Properties predicted by machine learning for real and hypothetical materials (not calculations)

According to ML-HSE06, RbSbS2 in C2/c has an estimated band gap of 2.40 eV.
At the ML-r2SCAN level, KY₂F₇ in Cmmm (remark: without LO-TO splitting) shows a highest-frequency Γ mode without LO–TO splitting of 515 cm⁻¹.
At the ML-r2SCAN level, an isolated Zr impurity in bcc Ta shows a heat of solution ΔH_sol from the pure element of 0.67 eV.
According to an ML model of an optimally tuned hybrid with spin-orbit coupling, Cu2GaAsS4 in I-4 has an estimated band gap of 1.34 eV.